V₆SiAs in #200 by ML-r²SCAN+rVV10 -> interband ε2 (1.5 eV) 40.6
Zr₇Ga₂TePt₁₄Se₂₈ in #25 by ML-r²SCAN+rVV10 -> interband ε2 (1.5 eV) 8.1
Y₂ScTe₃As₃ in #6 by ML-r²SCAN -> interband ε2 (1.5 eV) 16.0
Hf₅CN₄ in #87 by ML-r²SCAN -> interband ε2 (1.5 eV) 2.13
Sr₃Ag₉In₂ in #71 by ML-r²SCAN -> interband ε2 (1.5 eV) 20.0
Sc₆Mn₃Cu₁₀Ge₁₄ in #71 by ML-r²SCAN -> interband ε2 (1.5 eV) 27.4
FeV₂B₆ in #191 by ML-r²SCAN -> interband ε2 (1.5 eV) 29.6
Sc₄CoGa₃ in #123 by ML-r²SCAN -> interband ε2 (1.5 eV) 26.3
In₂Pt₃CuGe₄ in #115 by ML-r²SCAN -> interband ε2 (1.5 eV) 20.5
Ga₃AuB₂ in #51 by ML-r²SCAN -> interband ε2 (1.5 eV) 24.4
AuBa in #194 by ML-r²SCAN -> interband ε2 (1.5 eV) 15.9
Sc₆CoZn₃ in #120 by ML-r²SCAN -> interband ε2 (1.5 eV) 23.5
Sc₂ZrNi₃ in #65 by ML-r²SCAN -> interband ε2 (1.5 eV) 9.3
PrMg₉Cu₃Re₂Rh₆ in #47 by ML-r²SCAN -> interband ε2 (1.5 eV) 27.6
Bi₂SeS in #194 by ML-r²SCAN -> interband ε2 (1.5 eV) 9.5
Ru₁₃Ga₁₆ in #217 by ML-r²SCAN -> interband ε2 (1.5 eV) 23.2
Pd₆GeBi in #123 by ML-r²SCAN -> interband ε2 (1.5 eV) 46.5
Mg9Sc3Sb2Rh4Au6 in P4/mmm by ML-r²SCAN -> interband ε2 (1.5 eV) 21.7
YNb₇In₉Ni₇Ru in #12 by ML-r²SCAN -> interband ε2 (1.5 eV) 29.8
La₃PtAg₂ in #65 by ML-r²SCAN -> interband ε2 (1.5 eV) 13.9
Hf4Sc21InSi9BiPt2 in C2/c by ML-r²SCAN -> interband ε2 (1.5 eV) 22.6
Ca₄Ru₃Pd in #139 by ML-r²SCAN -> interband ε2 (1.5 eV) 17.1
Sc2Ti5N3 in R-3m by ML-r²SCAN -> interband ε2 (1.5 eV) 19.4
Mg₂NbAg₄ in #139 by ML-r²SCAN -> interband ε2 (1.5 eV) 19.6
Sc4AgAuN2 in Amm2 by ML-r²SCAN -> interband ε2 (1.5 eV) 16.0
Zr₂Pt₉Cu in #123 by ML-r²SCAN -> interband ε2 (1.5 eV) 27.7
Y7Zn21CrCo7Mo3C3 in Cmmm by ML-r²SCAN -> interband ε2 (1.5 eV) 30.6
Ca₃As₂Se in #164 by ML-r²SCAN+rVV10 -> interband ε2 (1.5 eV) 1.64
UPtAlSi in #12 by ML-r²SCAN -> interband ε2 (1.5 eV) 26.0
Ta₃Hg₂C₂ in #164 by ML-r²SCAN -> interband ε2 (1.5 eV) 26.3
Nb₃TiC₂Cu₂ in #156 by ML-r²SCAN -> interband ε2 (1.5 eV) 23.9
CaZn5Mg7 in Imm2 by ML-r²SCAN -> interband ε2 (1.5 eV) 36.8